Values estimated by a neural network for known or invented materials (not calculations):

Calculations on La₄Ba₂TeSeO₁₄ (space group C2/m) with ML-r2SCAN yield a phonon free energy Fph(200 K) of 42.1 meV atom⁻¹.
With ML-r2SCAN+rVV10, we obtain for Sr3BaTe4 (space group Cmmm) a ⟨ωph⟩ of 92 1/cm.
Calculations on Sc3SnZn3Ge2 (space group P-62m) with ML-r2SCAN yield a lowest plasmon energy of 14.9 eV.
Calculations on CeK₂O₃ (space group C2/m) with ML-r2SCAN yield an electron DOS effective mass of 37 mₑ.